Learned estimates of DFT results for known or invented materials.

ML-HSE06+SOC run on In0.1875Al0.75Ga0.0625As/Al0.875Ga0.125As0.25P0.75 on In0.3125Al0.6875P(001) (remark: this method failed a lab check) finished: VBO (first layer − the second layer) = 0.50 eV
ML-HSE06+SOC run on Si0.6875Ge0.1875Sn0.125/Ge heterojunction, coherently strained to (110)-oriented GaAs (remark: this method failed a lab check) finished: VBO (first layer − the second layer) = -0.33 eV
ML-HSE06+SOC run on Al0.125In0.875As/Ga0.4375In0.5625As heterojunction, coherently strained to (001)-oriented GaSb (remark: this method failed a lab check) finished: VBO (first layer − the second layer) = -0.18 eV
ML-HSE06+SOC run on CdS/In0.3125Al0.6875As on InP(001) (remark: this method failed a lab check) finished: VBO (first layer − the second layer) = -1.16 eV